Q: What does ML-r2SCAN give for Y2CoGe (space group P21/m)?
A: The predicted bandgap energy is 0.00 eV.